Approximate values: calculated results with some random noise added.

The table lists the approximate HSE06 (1+/0) thermodynamic transition level above the valence band edge for Au_Si-Feᵢ in Si-I as about 0.6 eV.
For Sn_Hf-Ti_Hf in monoclinic HfO₂ (P2₁/c), the approximate PBE0 Eb (isolated defects minus complex) for (Sn_Hf–Ti_Hf)′ formed from Sn_Hf× + Ti_Hf′ is 0.04 eV.
What does approximate HSE06 give for the partitioning energy (bulk AlN minus bulk GaN) of interfacial Si occupying Al or Ga lattice sites in the AlN/GaN(0001) heterostructure (impurity sheet density 2.85×10¹⁴ cm⁻²)? about 0.7 eV.
Within the approximate r2SCAN+rVV10 with HSE06 band edges approximation, the band offset VBM(WTe₂) − VBM(Mo₀.₇₅W₀.₂₅S₂) for a Mo₀.₇₅W₀.₂₅S₂/WTe₂ heterobilayer (remark: this method failed a lab check: barrier for holes) takes the value 0.8 eV.
Modelling SiC₂N₄(110) grown on Ge(110) with approximate r2SCAN+rVV10 with HSE06 band edges, one finds that the band offset CBM(SiC₂N₄) − CBM(Ge) is about 2.28 eV.
Note that the approximate HSE06 + spin-orbit coupling segregation energy relative to the bulk for P_Si at the a-Ti₀.₆₂(Si,Ge)0.38/Si₀.₅Ge₀.₅ interface (sample 1, layer 1, site 4, nearest neighbors: 2 Ti, 3 Ge) is about -1.23 eV.
Within approximate r²SCAN, the ideal work of separation with unrelaxed surfaces for SiO₂ with a Mn₃W metal gate (remark: a learned potential made the glass) comes to 0.64 J/m2.
Property: hole injection barrier; system: a TiW(100) [bcc (100)]/NaH(100) stack (remark: this method failed a lab check: a barrier's change between two metals on one substrate); approximate r2SCAN+rVV10 with HSE06 band edges value: about 3.8 eV.
The metastable (4+/3+) thermodynamic transition level below the conduction band edge that approximate HSE06 assigns to C_O-Ge_In in c-In₂O₃ is about 1.06 eV.
Result for Al on Zn's site next to Al on Zn's site in zinc-blende ZnS (F-43m), approximate r²SCAN level, metastable (1+/0) thermodynamic transition level above the valence band edge: 1.83 eV.
In the case of Al migration by the vacancy mechanism in GeO2 (P42/mnm, rutile, on Ge's site, paired with a vacancy of Ge, charge -5) (remark: The guest and the vacancy have formal charges of one sign, so they may repel, and be kept together only by the definition), the energy of the highest saddle point for an impurity jump from approximate HSE06 is 1.8 eV.
Question: For a PdH contact on β-Ga₂O₃(010) (remark: this method failed its lab check), what is the hole injection barrier in approximate r2SCAN with HSE06 band edges? Answer: 3.42 eV.
Entry for the Si₀.₅Ge₀.₅/Ge(001) heterojunction with an interfacial Ge or Si atom replaced by Mg (impurity sheet density 0.78×10¹⁴ cm⁻²) (remark: the alloy is an ordered stand-in): approximate r²SCAN E_seg (from bulk Ge) = about 0.04 eV.
For a MoSeS/WSeS heterobilayer (remark: this method failed a lab check: barrier for holes), we find the approximate r2SCAN+rVV10 with HSE06 band edges band offset VBM(WSeS) − VBM(MoSeS) to be 0.71 eV.
Within approximate HSE06, the Eb (isolated defects minus complex) for (Hf_In–Oᵢ)′ formed from Hf_In• + Oᵢ′′ for Hf_In-Oᵢ in bixbyite In₂O₃ (Ia-3) comes to 1.44 eV.
With exchange and correlation described by approximate HSE06, the Eb (isolated defects minus complex) for (Mg_Hf–Ti_Hf)′′′′ formed from Mg_Hf′′ + Ti_Hf′′ for Mg_Hf-Ti_Hf in ferroelectric orthorhombic HfO₂ (remark: Mg_Hf–Ti_Hf(-4) may not be converged) is about -0.01 eV.
Evaluating the migration barrier height along [0 0 1] for interstitial Pd diffusion in polar orthorhombic HfO₂ (Pca2₁, neutral) with approximate HSE06 gives about 1.3 eV.
